Surrogate-model predictions

[ML-predicted HSE06] polar orthorhombic HfO2, Mn_i interstitial beside Lu replacing a Hf atom (remark: shallow levels aren't counted): +4/+3 transition level relative to the CBM (downward) = 5.02 eV
[ML-predicted HSE06] 4H-SiC, interstitial N atom next to Zn occupying one C site (remark: shallow levels aren't counted): +2/+1 transition level relative to the CBM (downward) = 2.83 eV
[ML-estimated HSE06] wurtzite AlN in P63mc, La substituting for Al paired with a N atom occupying an Al site (remark: shallow levels aren't counted): -2/-3 transition level relative to the CBM (downward) = 1.04 eV
[estimated HSE06] quartz-type GeO2, hydrogen atom at an interstitial site beside an extra, interstitial carbon atom (remark: shallow levels aren't counted): transition level below conduction band (+3/+1) = 3.44 eV